ML-r2SCAN+rVV10 predicts that SrCa2NpTe4 in P2/m has a reflectance (550 nm) of 18 %. ML-r2SCAN+rVV10 gives NaCdBiPt2S6 in Pmc21 an isochoric specific heat at 298 K of 0.27 J/(g K). ML-r²SCAN gives Ga31CoO32Se16 in P4mm a lead of parallel spins over the best other order of -2 meV per magnetic atom. ML-r²SCAN predicts that MnGe3 in P-1 has a states at Fermi level of 0.33 per eV per atom. ML-r²SCAN gives Tb4AlAg3 in Pmmm a plasmonic quality −ε1/ε2 at 633 nm of 0.2. ML-r²SCAN predicts that Mo2Sb3P2 in Amm2 has a volume of 21 Å³/atom. ML-r²SCAN gives PbBiF5 in C2/c a distance to the next valence band of 0.14 eV. ML-r2SCAN+rVV10 with HSE06 band edges predicts that the cubic InP(111)B/tetragonal Sr4As2O(001) interface, coincidence cell 2 has a conduction offset (film less substrate) of -0.6 eV. ML-r²SCAN gives In2Ta3O6 in R32 a cohesive energy with spin-orbit coupling of 6.3 eV/atom. ML-r²SCAN gives Ca16Mg6Sn8Rh3 in P422 a cohesive energy with spin-orbit coupling of 3.1 eV/atom. ML-HSE06 predicts that the (33-1) ZnCd2Te3 surface in Cc (from the bulk band edges) has an electron affinity of 3.9 eV. ML-r²SCAN predicts that Co3CuGe2 in P63/mmc has a cohesive energy of 4.3 eV/atom. ML-r²SCAN predicts that PrB2O4Br in P-1 has an elastic constant (C13) of 33 GPa. ML-r2SCAN+rVV10 shifted to the HSE06 gap gives TeH6Se6 in C2/m a predicted onset above band gap of 0.26 eV. ML-r²SCAN predicts that Li14Mn2S9 in P-3 (evaluated at temperature T = 300 K) has a frequency below which heat is carried (50%) of 57 cm-1. ML-r2SCAN+rVV10 shifted to the HSE06 gap predicts that Ba6N3IBr2 in P-3m1 has a birefringence at long wavelengths of 0.011.